# Neural-network predictions for real and hypothetical materials

According to ML-r2SCAN+U, monoclinic CoO6TaTi [P21/c] (at 300 K) has an isotopically pure lattice thermal conductivity of 7.7 W/m-K.
According to ML-r²SCAN, Cs12K4W7O29 [P1] (at 300 K) has an isotopically pure lattice thermal conductivity of 0.35 W/m-K.
At the ML-r²SCAN level, orthorhombic InLa3O6 [Cmc21] (at 300 K) shows an isotopically pure lattice thermal conductivity of 3.14 W/m-K.
At the ML-r²SCAN level, orthorhombic S7TaY3 [C2221] (at 300 K) shows an isotopically pure lattice thermal conductivity of 1.71 W/m-K.
According to ML-r²SCAN, rhombohedral Ba3Ca8Sn4SrTe16 [R-3] (at 300 K) has an isotopically pure lattice thermal conductivity of 0.93 W/m-K.
At the ML-r²SCAN level, triclinic C12H21NO4 [P1] (temperature: 300) shows a Tr(κL)/3 of the isotopically pure material at room temperature (BTE, r2SCAN functional) of 1.34 W/m-K.
At the ML-r²SCAN level, trigonal AlCaHSi [P3m1] shows a Tr(κL)/3 of the isotopically pure material at room temperature (BTE, r2SCAN functional) of 7.9 W/m-K.
At the ML-r²SCAN level, monoclinic NaO7P2Sc [C2] (at 300 K) shows an isotopically pure lattice thermal conductivity of 2.19 W/m-K.
At the ML-r²SCAN level, hexagonal LaRhSe3 [P6322] shows a Tr(κL)/3 of the isotopically pure material at room temperature (BTE, r2SCAN functional) of 2.39 W/m-K.
According to ML-r²SCAN, orthorhombic Cu2Se4SnZn [Pmn21] (at 300 K) has an isotopically pure lattice thermal conductivity of 6.1 W/m-K.
According to ML-r²SCAN, MnBi2Se4 [P3m1] (at 300 K) has an isotopically pure lattice thermal conductivity of 1.37 W/m-K.
According to ML-r²SCAN, triclinic C10H16N4O7Zn [P-1] has a Tr(κL)/3 of the isotopically pure material at room temperature (BTE, r2SCAN functional) of 1.79 W/m-K.
According to ML-r²SCAN, tetragonal GdHS [P4/nmm] (at 300 K) has an isotopically pure lattice thermal conductivity of 12.0 W/m-K.
According to ML-r²SCAN, Sm2Te4O11 [C2/c] has a Tr(κL)/3 of the isotopically pure material at room temperature (BTE, r2SCAN functional) of 2.19 W/m-K.
At the ML-r²SCAN level, KCuO2 [Fd-3m] (at 300 K) shows an isotopically pure lattice thermal conductivity of 7.4 W/m-K.
At the ML-r2SCAN+rVV10 level, monoclinic CdMgP4Zn2 [P21] (at 300 K) shows an isotopically pure lattice thermal conductivity of 2.86 W/m-K.